Machine-learning estimates, not calculations

At the ML-estimated HSE06 level, the nearest-neighbour configuration of the Mo monovacancy and a single Al atom replacing Mo in molybdenite (MoS2) [P63/mmc] shows an energy lowering upon pairing, Al_Mo(-1) + v_Mo(0) + h⁺ → Al_Mo–v_Mo(0) of 1.17 eV.

According to ML-HSE06, an extra Li atom between lattice sites in the first coordination shell of the Cl-on-C substitution in 4H-SiC has a binding energy, neutral complex from neutral partners of 1.8 eV.

At the estimated HSE06 level, substitutional Mn on the In sublattice beside Ga substituting for In in bixbyite In2O3 [Ia-3] shows a binding energy of the complex formed via Ga_In(0) + Mn_In(+2) → Ga_In–Mn_In(+2) of 0.1 eV.

At the ML-HSE06 level, B on Hf's site next to Be on Hf's site in monoclinic HfO2 [P21/c] shows a binding energy (attraction positive) for B_Hf(-2) + Be_Hf(-2) → B_Hf–Be_Hf(-4) of -0.22 eV.

According to surrogate HSE06, Cl on the P sublattice in the first coordination shell of an extra Mn atom between lattice sites in zinc-blende GaP has a binding energy of the pair in charge state -1 of 0.8 eV.

At the ML-predicted HSE06 level, Fe replacing a Hf atom next to an Y atom occupying a Hf site in Hf0.5Zr0.5O2 in hafnia's polar orthorhombic form, with Hf and Zr in alternate (001) planes shows an association energy for Fe_Hf(-1) + Y_Hf(-1) → Fe_Hf–Y_Hf(-2) of -0.09 eV.

At the ML-estimated HSE06 level, La on Sc's site next to Y on Sc's site in bixbyite Sc2O3 shows a pair binding energy (La_Sc(-2) + Y_Sc(0) → La_Sc–Y_Sc(-2)) of 0.32 eV.

According to ML-estimated HSE06, a vacancy on the Zr sublattice as a nearest neighbour of substitutional Sc on the Zr site in monoclinic ZrO2 [P21/c] has a neutral binding energy of -0.2 eV.

According to ML-predicted HSE06, Ba on Al's site next to Ga on Al's site in θ-Al2O3 has a charge-neutral pair binding energy of 0.1 eV.

At the ML-HSE06 level, a nearest-neighbor pair of a missing Ga atom and Ti substituting for Ga in zinc-blende GaAs shows a binding energy in the neutral charge state of 0.95 eV.

At the estimated HSE06 level, the B_Ga-Fe_i pair in monoclinic Ga2O3 shows a charge-conserving binding energy for B_Ga(0) + Fe_i(0) → B_Ga–Fe_i(0) of 0.57 eV.

At the ML-predicted HSE06 level, an interstitial K atom with C at an interstitial site as its nearest neighbour in diamond-cubic Ge [Fd-3m] shows a neutral-state association energy of 0.93 eV.

According to surrogate HSE06, an interstitial Fe atom paired with O on the N sublattice at nearest-neighbour distance in bulk hexagonal BN has a binding energy (Fermi level at the valence band's top) of -2.57 eV.

At the estimated HSE06 level, a Cr interstitial next to a Na atom at an interstitial site in zinc-blende SiGe (an ordered alloy) shows a binding energy (positive if they attract) (Cr_i(+1) + Na_i(+1) → Cr_i–Na_i(+2)) of -0.07 eV.

According to ML-estimated HSE06, a Co atom at an interstitial site next to an extra, interstitial Fe atom in alpha-quartz GeO2 [P3121] has a binding energy (positive if they attract) (Fermi level at the conduction band's bottom) of 0.57 eV.

According to ML-predicted HSE06, P occupying one N site directly beside a vacancy on the Si sublattice in beta-Si3N4 has a pair binding energy at total charge 0 of 5.94 eV.

At the ML-estimated HSE06 level, the nearest-neighbour pair of the Al-on-Zr substitution and Fe occupying one Zr site in zircon (ZrSiO4) shows a binding energy in the neutral charge state of 0.55 eV.

At the ML-HSE06 level, the Ge_Ga-Cr_i pair in wurtzite GaN [P63mc] shows a reaction energy gain for Ge_Ga(+1) + Cr_i(0) → Ge_Ga–Cr_i(+1) of 0.2 eV.

At the ML-HSE06 level, Fe at an Al site next to an Y_Al substitution in wurtzite AlN shows a binding energy (positive if they attract) (Fe_Al(+1) + Y_Al(0) → Fe_Al–Y_Al(+1)) of 0.23 eV.

At the ML-HSE06 level, a Sn atom occupying a Sr site next to substitutional Sn on the Ti sublattice in tetragonal SrTiO3 [I4/mcm] shows a binding energy in the neutral charge state of -0.07 eV.

At the surrogate HSE06 level, a complex of S in place of one O atom and a Na interstitial in anatase TiO2 shows an energy gain upon S_O(+4) + Na_i(+1) → S_O–Na_i(+5) of -0.3 eV.

At the estimated HSE06 level, Zn in place of one B atom beside Si in place of one As atom in cubic BAs [F-43m] shows a binding energy (Fermi level at the valence band's top) of 0.86 eV.

At the ML-predicted HSE06 level, the nearest-neighbour configuration of a single N interstitial and one C atom in place of a host Si atom in α-quartz SiO2 shows a defect-pair binding energy for C_Si(+1) + N_i(+1) → C_Si–N_i(+2) of 1.79 eV.

At the surrogate HSE06 level, Cl on Si's site next to Pd on Si's site in Si-I shows a charge-conserving binding energy for Cl_Si(+1) + Pd_Si(0) → Cl_Si–Pd_Si(+1) of 2 eV.

At the ML-HSE06 level, the Si_In-V_Zn pair in crystalline InGaZnO4, with Ga and Zn ordered in rows shows a neutral complex dissociation energy of 2.54 eV.

At the estimated HSE06 level, As substituting for O paired with Y on the Sn site in rutile SnO2 shows a binding energy when E_F lies at the conduction band's bottom of -0.5 eV.

According to ML-predicted HSE06, substitutional S on the O site and a single K interstitial on neighbouring sites in litharge-type SnO has a binding energy (positive if they attract) (between neutral defects) of 0.09 eV.

At the ML-predicted HSE06 level, a complex of C at a site normally held by O and N on the O sublattice at nearest-neighbour separation in fluorite CeO2 shows a stabilization energy of the pair in C_O(-2) + N_O(-1) → C_O–N_O(-3) of -0.14 eV.

According to ML-estimated HSE06, a complex of one Cu atom in place of a host In atom and the In vacancy at nearest-neighbour separation in zinc-blende InP [F-43m] has a binding energy for Cu_In(-2) + v_In(-1) → Cu_In–v_In(-3) of -0.1 eV.

At the ML-HSE06 level, Cl on the S sublattice as a nearest neighbour of Si substituting for W in bulk 2H-WS2 shows a binding energy at E_F = the conduction band's bottom of 1.19 eV.

At the estimated HSE06 level, substitutional S on the O sublattice paired with a Zr_Y substitution in bixbyite Y2O3 shows a binding energy evaluated at mid-gap of 0.34 eV.